Surrogate-model predictions for known or invented materials.

Crystal; Symmetry; Theory; Elastic modulus (E) [GPa]
Mn2BF7; Pnma, No. 62; ML-r2SCAN+rVV10; 48
HfAu6Sn; P-3m1; ML-r2SCAN meta-GGA; 61
Au3PtBa2; Pmm2, No. 25; ML-r2SCAN meta-GGA; 47
Sc2AsBr2; P-3m1, No. 164; ML-r2SCAN meta-GGA; 42
InGa2Rh3S9; P63/mmc; ML-r2SCAN meta-GGA; 95
Cu3BeSe4; I-42m; ML-r2SCAN meta-GGA; 48
MgNaPSe4; I-4, No. 82; ML-r2SCAN+rVV10; 16
Au2CdGeS4; P-4, No. 81; ML-r2SCAN meta-GGA; 29
Ga4ZnPd3Ag2; P-4m2, No. 115; ML-r2SCAN meta-GGA; 75
Pt2GeO6; P-31m, No. 162; ML-r2SCAN meta-GGA; 288
BaSiN2; P21/c, No. 14; ML-r2SCAN meta-GGA; 92
Sc4OAs5; I4/m, No. 87; ML-r2SCAN meta-GGA; 87
CeAcF7; Pmmn, No. 59; ML-r2SCAN+rVV10; 82
Sc7B8N2H2; P3m1; ML-r2SCAN meta-GGA; 348
Ba2Pt2Al; Immm; ML-r2SCAN meta-GGA; 53
FeMnSeS; P3m1, No. 156; ML-r2SCAN meta-GGA; 37